Estimated by a model fitted to DFT

ML-predicted r2SCAN+rVV10 run on ZrO2(110) [Pca2_1] on top of Sr4As2O(001) [I4/mmm] finished: W_sep = 1.8 J/m²
ML-predicted r2SCAN+rVV10 run on TiSi2(001) [Fddd] on top of Al2O3(0001) [R-3c] (remark: this method failed a lab check: work of separation) finished: W_sep = 1.5 J/m²
ML-predicted r2SCAN+rVV10 run on Ir(111) coating on TiSi2(111) (C54 type) (remark: this method has passed no lab check, and failed one on pairs that react) finished: W_sep = 4.2 J/m²
ML-predicted r2SCAN+rVV10 run on Ce(111) on Y2SiO5(001) (X2 oxyorthosilicate structure) (remark: this method failed a lab check: a work of adhesion's change between two substrates) finished: W_sep = 1.5 J/m²
ML-predicted r2SCAN+rVV10 run on Pm-3n V3Sb(111) on P-3m1 Sc2C(0001) finished: W_sep = 2.7 J/m²
ML-predicted r2SCAN+rVV10 run on ScPt3(100) [Pm-3m] on top of Co3O4(100) [Fd-3m] (remark: this method failed a lab check: work of separation) finished: W_sep = 3.7 J/m²
ML-predicted r2SCAN+rVV10 run on CoPt(001) [P4/mmm] on top of K3AuO(110) [Pm-3m] (remark: this method failed a lab check: work of separation) finished: W_sep = 0.6 J/m²
ML-predicted r2SCAN+rVV10 run on Im-3m Cs(111) on P63/mmc BaAgSb(0001) (remark: this method failed a lab check: work of separation) finished: W_sep = 0.5 J/m²
ML-predicted r2SCAN+rVV10 run on P-421c Pd4S(001) on Fm-3m TbAs(100) finished: W_sep = 2.4 J/m²
ML-predicted r2SCAN+rVV10 run on YSi(111) [Cmcm] on top of YPtSb(110) [F-43m] (remark: this method failed a lab check: work of separation) finished: W_sep = 1.9 J/m²
ML-predicted r2SCAN+rVV10 run on ZrSi(111) [Cmcm] on top of AcOCl(001) [P4/nmm] (remark: this method failed a lab check: work of separation) finished: W_sep = 0.6 J/m²
ML-predicted r2SCAN+rVV10 run on Pd(111) [Fm-3m] on top of HfMo2(111) [Fd-3m] finished: W_sep = 5.3 J/m²